Estimates for ideal, clean interfaces

* La(100) [Fm-3m] on HfGe2(010) [Cmcm]: estimated r2SCAN+rVV10 work of separation 3.1 J/m²
* ZrIr3(100) [Pm-3m] on AuSn4(010) [Ccce]: estimated r2SCAN+rVV10 work of separation 3.8 J/m²
* Co2MnGa(110) [Fm-3m] on WC(10-10) [P-6m2]: estimated r2SCAN+rVV10 work of separation 4.6 J/m²
* YN(100) [Fm-3m] on NiF2(100) [P42/mnm]: estimated r2SCAN+rVV10 work of separation 0.8 J/m²
* CoSn2(101) [I4/mcm] on V2AlC(10-10) [P63/mmc]: estimated r2SCAN+rVV10 work of separation 1.9 J/m²
* Fm-3m Ag(111) on Fm-3m RbBr(100): estimated r2SCAN+rVV10 (remark: this method failed a lab check: work of separation) work of separation 0.3 J/m²
* CuAl(10-1) [C2/m] on ThNi2(10-10) [P6/mmm]: estimated r2SCAN+rVV10 work of separation 4.3 J/m²
* Mg2Si(110) [Fm-3m] on Ga2Se3(010) [Cc]: estimated r2SCAN+rVV10 work of separation 1 J/m²
* Pm-3m TmIn3(111) on P63/mmc Hf(10-11): estimated r2SCAN+rVV10 work of separation 2.8 J/m²
* Cu3Au(111) on BaO(110) (rock salt structure): estimated r2SCAN+rVV10 (remark: this method failed a lab check: a work of adhesion's change between two substrates) work of separation 1.1 J/m²
* Os(0001) in contact with Sr-terminated SrHfO3(101): estimated r2SCAN+rVV10 (remark: this method failed a lab check: a work of adhesion's change between two substrates) work of separation 0.9 J/m²
* ZrIr3(110) [Pm-3m] on Co2MnSi(110) [Fm-3m]: estimated r2SCAN+rVV10 work of separation 5.1 J/m²